Properties predicted by machine learning for known or invented materials (not calculations):

According to ML-r²SCAN with HSE06 band edges, a Ta substitutional on Zn (Ta(Zn)) in orthorhombic Sr2ZnS3 (Pnma, #62) (growth conditions giving the lowest defect formation energy) (remark: further charges may be stable) has a formation energy with Fermi level in mid gap of 1.2 eV.